Values estimated by a neural network for possibly hypothetical materials (not calculations)

According to ML-HSE06 hybrid DFT, AgInO(AsO4) [P21/c] has an ε∞ of 4.10.

According to ML-r2SCAN meta-GGA, Mg5SbBi [C2] has an estimated band-gap energy of 0.00 eV.

At the ML-r2SCAN with HSE06 band edges level, the RhO2/diamond(110) interface (remark: this method failed a lab check) shows a ΦBn of 3.60 eV.

At the ML-r2SCAN meta-GGA level, amorphous aluminum lanthanum silicon oxide (Al0.52La0.39Si0.09O1.545) (remark: a learned potential made the glass) shows a per-atom formation energy of -3.36 eV/atom.

According to ML-r2SCAN+rVV10 with HSE06 band edges, H_i in monoclinic In2Ta3Cl9 [C2/m, no. 12] (under the most favorable growth conditions for the defect) (remark: further charges may be stable) has a defect formation enthalpy with the Fermi energy at midgap of 1.19 eV.

According to ML-r2SCAN meta-GGA, a (201) slab of monoclinic Rb3Bi2V3O12 [C2/m, no. 12] has an E_surf of 0.38 J/m2.

At the ML-RPBE level, a (20-21) slab of trigonal MnFeSn [P-3m1, no. 164] shows a RPBE ΔE_ads(*H) of -0.48 eV.

At the ML-r2SCAN+rVV10 level, a neutral Te vacancy in YInTe2 [R-3m] (Te-rich) shows an energy of formation of 3.73 eV.

At the ML-r2SCAN+rVV10 level, orthorhombic La4Bi3Rh8Se9 [Cmmm, no. 65] shows a B0 of 100 GPa.

According to ML-r2SCAN meta-GGA, tetragonal Gd6InCu11 [I4/mmm, no. 139] has an intrinsic resistivity at 300 K of 49 μΩ-cm.

At the ML-r2SCAN+rVV10 with HSE06 band edges level, BiOCl monolayer contacted by Y(0001) (remark: this method failed a lab check) shows a ΦBn of 0.33 eV.

At the ML-r2SCAN meta-GGA level, a (01-13) slab of trigonal TaTiN2 [P3m1, no. 156] shows an E_surf of 1.96 J/m2.